A machine-learned model estimated all of the following values to approximate the stated functional; they are not calculations or measurements. Some random noise has been added.

The binding energy of the complex (neutral pair from neutral constituents, positive if bound) that estimated HSE assigns to a substitutional tellurium dopant neighboring a copper interstitial defect in diamond-cubic Ge is about 0.0 eV.
If you need the solute segregation energy (energy with the dopant at its preferred interface site less that with it in the semiconductor) for the Hf interstitial at the YNi (relaxed from COD 2106095)/Si(100) interface (remark: an idealized interface), estimated r²SCAN gives -2.9 eV.
For the binding energy E<sub>b</sub> (neutral pair from neutral constituents, positive = bound) of an aluminum–nickel defect pair (Al<sub>Ge</sub>–Ni<sub>i</sub>) in diamond-cubic germanium, estimated HSE yields 1.1 eV.
With exchange and correlation described by estimated HSE, the E_bind for neutral pair from neutral constituents (energy cost of separating the pair) for a Pt–P defect pair (Pt_i–P_O) in rhombohedral lanthanum aluminum oxide (No. 167) is 4.76 eV.
Note that the estimated r²SCAN relaxed adhesion energy (work per area to split the interface, minimized over which surface keeps the impurity) for W(110) bonded to Ta-ended tungsten carbide-structured TaN(0001) with an amount of O equivalent to 0.14 ML in between (remark: not checked against measurements) is 5.7 J/m^2.
The estimated r²SCAN data give the relaxed separation work (lower of the values for leaving the impurity on the film or on the substrate) for an interface holding B at 8.0 atoms per nm² between Ta(110) and baddeleyite-structured HfO2(-111) (remark: not checked against measurements) as 1.1 J/m^2.
Property: interstitial trapping energy (energy before capture minus energy after, neutral charge states throughout); system: the Mo_i defect trapped by the vacancy-dopant cluster SbV in diamond cubic Si; estimated HSE value: 2.61 eV.
Evaluating the relaxed work of adhesion for Ru(0001) on B-ended HfB2(0001) with 5.0e14 Cr atoms per square centimetre where the two meet (remark: this method has passed no lab check, and failed one on pairs that react) with estimated r2SCAN+rVV10 gives 4.2 J/m^2.
When a nearest-neighbor Mo_i–As_Hf pair in zircon-type hafnium orthosilicate is treated with estimated HSE, the E_bind for neutral pair from neutral constituents (positive = bound) is 3.5 eV.
